Estimated by a model fitted to DFT

When a hexagonal Zr (0001)/triclinic Nb2Se9 (001) junction is calculated with surrogate r2SCAN+rVV10 (remark: this method failed a lab check: work of separation), the work of separation is 3.63 J/m².
We ran surrogate r2SCAN+rVV10 on a monoclinic Ni5Ge3 (100)/cubic HfC (100) junction and found that its work of separation is 3.18 J/m².